| Compound | Space group | Functional | Remark | Result |
|---|---|---|---|---|
| trigonal HfSe2 (0001) on top of hexagonal InGaO3 (0001) | - | ML-r²SCAN+rVV10 | this method failed a lab check | separation work 0.27 J/m2 |
| In3FeGaS7 | P6_3, hexagonal | ML-r²SCAN | - | CBM effective mass 2.9 m0 |
| LaZn3Ge2Au3 | P4/mmm, tetragonal | ML-r²SCAN | - | plasma energy 4.99 eV |
| MnPdCuAu | I-4m2, tetragonal | ML-r²SCAN | - | ΔHf -0.30 eV atom⁻¹ |
| SrV9GaAg3Se6 | I4mm, tetragonal | ML-r²SCAN | - | ΔHf -0.67 eV atom⁻¹ |
| Al0.8125Ga0.1875P/AlAs0.0625P0.9375 on a (110) Si0.5Ge0.5 substrate | - | ML-HSE06 with spin–orbit coupling | this method failed a lab check | CBM of AlAs0.0625P0.9375 relative to Al0.8125Ga0.1875P -0.10 eV |
| ZnFeZr4 | I4/mcm, tetragonal | ML-r²SCAN | - | plasma energy 2.34 eV |
| Be3Al4O9 | P-1, triclinic | ML-r²SCAN | - | estimated energy gap 6.97 eV |